Machine-learning estimates, not calculations

ferroelectric orthorhombic HfO2, Be–Si complex (Be_Hf–Si_O); estimated HSE06; association energy (energy released on pairing) for neutral defects 6.3 eV
GaN, Zn–Cl complex (Zn_Ga–Cl_i); ML-estimated HSE06; association energy (energy released on pairing) for Zn_Ga^{-} + Cl_i^{-} -> (Zn_Ga-Cl_i)^{2-} -0.05 eV